Q: What does ML-r²SCAN give for a (100)-oriented surface of SrS (No. 225)?
A: The ionisation energy is 4.75 eV.

Task: estimate the ML-r²SCAN result for a (100)-oriented surface of TiTaO4 (No. 109).
Answer: ionisation energy 4.33 eV

Task: estimate the ML-r²SCAN result for ordered Hf0.5Ti0.5Si9Ge2N16 (No. 160).
Answer: effective mass (holes) 1.91 m0

Q: What does ML-r²SCAN+rVV10 give for RbAcSiS4 (No. 11) (temperature: 300)?
A: The lattice contribution to the thermal conductivity at 300 K (directional average, single isotope per element, r2SCAN + BTE) is 0.78 W/(m·K).

Task: estimate the ML-r²SCAN+rVV10 result for amorphous Al-Sc-Na-O-N (cation ratio Al:Sc:Na = 49:27:24, N/(N+O) = 0.5) (remark: a learned potential made the glass).
Answer: E_form -2.21 eV atom⁻¹

Q: What does ML-r²SCAN+D3 give for amorphous Ge–Sb–Te–S (8 at.% Ge, 11 at.% Sb, 54 at.% Te and 27 at.% S) (remark: a learned potential made the glass)?
A: The estimated band gap excluding tail states is 1.10 eV.

Task: estimate the ML-r²SCAN result for a (2-10)-oriented surface of Ra24SrHf5O36 (No. 2).
Answer: ionisation energy 2.93 eV

Task: estimate the ML-r²SCAN result for HoCu8In3 (No. 160).
Answer: bulk elastic modulus 119 GPa

Q: What does ML-r²SCAN+rVV10 with HSE06 band edges give for P63/mmc Zr(0001) on Pnnm PtO2(110) (remark: this method failed a lab check)?
A: The electron injection barrier is 0.87 eV.

Task: estimate the ML-HSE result for amorphous As–Sb–S (23 at.% As, 9 at.% Sb and 68 at.% S) (remark: a learned potential made the glass).
Answer: estimated band gap excluding tail states 2.38 eV

Q: What does ML-r²SCAN+rVV10 give for the ZrTe2–1L HfS2 interface?
A: The work of separation without relaxation is 0.23 J/m2.

Q: What does ML-r²SCAN+rVV10 give for the (100) surface of KSb2I3 (C2/m)?
A: The ionisation energy is 5.29 eV.